Q: What does ML-HSE06 + SOC give for the InP/In0.0625Al0.625Ga0.3125Sb heterojunction (substrate: InP(110)) (remark: this method failed a lab check)?
A: The hole barrier from the first layer into the second is -1.12 eV.

Task: estimate the ML-HSE06 + SOC result for the SiGe (15.625% Ge)/GeSn (3.125% Sn) heterojunction (substrate: Si0.375Ge0.625(001)) (remark: this method failed a lab check).
Answer: hole barrier from the first layer into the second -0.72 eV

Task: estimate the ML-HSE06 + SOC result for the In0.625Al0.375As0.5625P0.4375/InP heterojunction (substrate: AlAs0.5625Sb0.4375(001)) (remark: this method failed a lab check).
Answer: hole barrier from the first layer into the second 0.10 eV

Q: What does ML-HSE06 + SOC give for the MgSSe (87.5% Se)/InGaAs (43.75% In) heterojunction (substrate: GaSb(001)) (remark: this method failed a lab check)?
A: The hole barrier from the first layer into the second is -1.81 eV.

Task: estimate the ML-HSE06 + SOC result for CdS0.375Se0.5625Te0.0625/ZnS on InP(001) (remark: this method failed a lab check).
Answer: hole barrier from the first layer into the second 0.23 eV

Task: estimate the ML-HSE06 + SOC result for the InAlP (6.25% In)/InGaP (31.25% In) heterojunction (substrate: GaAs(110)) (remark: this method failed a lab check).
Answer: hole barrier from the first layer into the second -0.45 eV

Task: estimate the ML-HSE06 + SOC result for the MgSe/SiGe (25% Ge) heterojunction (substrate: Si0.25Ge0.75(001)) (remark: this method failed a lab check).
Answer: hole barrier from the first layer into the second -1.71 eV

Q: What does ML-HSE06 + SOC give for the In0.0625Al0.875Ga0.0625P/GaPSb (50% Sb) heterojunction (substrate: GaAs(110)) (remark: this method failed a lab check)?
A: The hole barrier from the first layer into the second is -1.27 eV.

Q: What does ML-HSE06 + SOC give for the In0.1875Al0.125Ga0.6875As/InPSb (18.75% Sb) heterojunction (substrate: InP(001)) (remark: this method failed a lab check)?
A: The hole barrier from the first layer into the second is 0.00 eV.

Q: What does ML-HSE06 + SOC give for In0.3125Ga0.6875As/In0.375Al0.375Ga0.25As on AlAs0.8125Sb0.1875(001) (remark: this method failed a lab check)?
A: The hole barrier from the first layer into the second is 0.19 eV.

Task: estimate the ML-HSE06 + SOC result for the AlAsSb (31.25% Sb)/HgZnS (56.25% Hg) heterojunction (substrate: ZnSe(001)) (remark: this method failed a lab check).
Answer: hole barrier from the first layer into the second 1.08 eV

Task: estimate the ML-HSE06 + SOC result for the InAlAs (56.25% In)/In0.375Ga0.625As0.9375P0.0625 heterojunction (substrate: GaAs(001)) (remark: this method failed a lab check).
Answer: hole barrier from the first layer into the second -0.16 eV

Task: estimate the ML-HSE06 + SOC result for GaAs0.5625Sb0.4375/Al0.4375Ga0.5625As on GaAs(001) (remark: this method failed a lab check).
Answer: hole barrier from the first layer into the second 0.86 eV

Task: estimate the ML-HSE06 + SOC result for the InGaAs (31.25% In)/In0.5Ga0.5As0.1875P0.8125 heterojunction (substrate: InP(001)) (remark: this method failed a lab check).
Answer: hole barrier from the first layer into the second 0.26 eV

Q: What does ML-HSE06 + SOC give for In0.625Al0.375As0.8125Sb0.1875/AlSb on In0.875Al0.125As(001) (remark: this method failed a lab check)?
A: The hole barrier from the first layer into the second is -0.27 eV.

Q: What does ML-HSE06 + SOC give for the GaSb/InAlAs (25% In) heterojunction (substrate: InP(001)) (remark: this method failed a lab check)?
A: The hole barrier from the first layer into the second is 1.20 eV.

Task: estimate the ML-HSE06 + SOC result for the C0.25Ge0.75/SiGe (71.875% Ge) heterojunction (substrate: InP(001)) (remark: this method failed a lab check).
Answer: hole barrier from the first layer into the second -0.04 eV

Task: estimate the ML-HSE06 + SOC result for the SiGe (71.875% Ge)/SiGe (68.75% Ge) heterojunction (substrate: Si0.5Ge0.5(110)) (remark: this method failed a lab check).
Answer: hole barrier from the first layer into the second 0.03 eV

Q: What does ML-HSE06 + SOC give for In0.1875Al0.125Ga0.6875As/Al0.5Ga0.5As on GaP0.5625Sb0.4375(001) (remark: this method failed a lab check)?
A: The hole barrier from the first layer into the second is 0.19 eV.

Task: estimate the ML-HSE06 + SOC result for InAs0.25P0.75/In0.375Al0.625As0.6875P0.3125 on InP(001) (remark: this method failed a lab check).
Answer: hole barrier from the first layer into the second 0.06 eV

Task: estimate the ML-HSE06 + SOC result for the InGaAs (75% In)/InP heterojunction (substrate: In0.25Al0.75As(001)) (remark: this method failed a lab check).
Answer: hole barrier from the first layer into the second 0.54 eV

Task: estimate the ML-HSE06 + SOC result for Al0.125Ga0.875As0.625Sb0.375/Al0.4375Ga0.5625As0.0625Sb0.9375 on In0.5625Ga0.4375As0.8125Sb0.1875(001) (remark: this method failed a lab check).
Answer: hole barrier from the first layer into the second -0.15 eV

Task: estimate the ML-HSE06 + SOC result for the InAlAs (50% In)/In0.5Al0.1875Ga0.3125As heterojunction (substrate: InAs(001)) (remark: this method failed a lab check).
Answer: hole barrier from the first layer into the second -0.17 eV

Task: estimate the ML-HSE06 + SOC result for the Ge/InAlAs (18.75% In) heterojunction (substrate: AlAs0.375P0.625(001)) (remark: this method failed a lab check).
Answer: hole barrier from the first layer into the second 1.04 eV